Surrogate-model predictions

When a La–Cr defect pair (La_Hf–Cr_i) in monoclinic HfO2 is calculated with ML-estimated hybrid DFT (HSE06), the E_bind for La_Hf (q = -1) + Cr_i (q = +4) → (La_Hf–Cr_i) (q = +3) (isolated defects minus complex) is 1.23 eV.
We ran ML-predicted hybrid DFT (HSE06) on a Cl–F defect pair (ClSi–FC) in 4H-SiC and found that its E_bind for Cl_Si (q = +1) + F_C (q = +1) → (Cl_Si–F_C) (q = +2) (isolated defects minus complex) is 2.29 eV.
We ran ML-hybrid DFT (HSE06) on a Mg–Ni defect pair (Mg_Al–Ni_i) in sapphire (Al2O3) and found that its E_bind for Mg_Al (q = -1) + Ni_i (q = +3) → (Mg_Al–Ni_i) (q = +2) (isolated defects minus complex) is 1.71 eV.
When a F–S defect pair (FO–SO) in bixbyite In2O3 is calculated with ML-hybrid DFT (HSE06), the E_bind for F_O (q = +1) + S_O (q = 0) → (F_O–S_O) (q = +1) (isolated defects minus complex) is 0.17 eV.